Estimates, from a fitted model

For each compound: ML-estimated in-plane lattice constant [Å]; ML-estimated atomic volume Ω [Å^3]; ML-estimated heat of formation [eV/atom]; ML-estimated room-temperature thermal conductivity [W/(m K)]
Ce$_3$SnN$_{0.455}$O$_{0.08}$F$_{0.455}$ (Pm$\bar{3}$m) = 6.5 25.4 -1.40 2.71
CuBa$_2$SO$_6$ (Fm$\bar{3}$m) = 6.8 14.29 -2.31 2.30
Zr$_{0.68}$Ti$_{0.32}$Zn$_2$ (Fd$\bar{3}$m) = 7.8 16.34 -0.37 18.3
EuFe2 (Fd-3m) = 7.8 17.38 0.00 10.3
TmCo2Si2 (I4/mmm, no. 139) = 3.86 14.46 -0.76 33.7
ZnAlCrO$_4$ (R$\bar{3}$m) = 5.89 9.96 -2.68 6.0
BaSb$_{13}$ (Fm$\bar{3}$c) = 10.1 32.0 -0.17 3.41
RuPO$_2$NF$_2$ (I$\bar{4}$) = 9.0 13.62 -1.67 3.34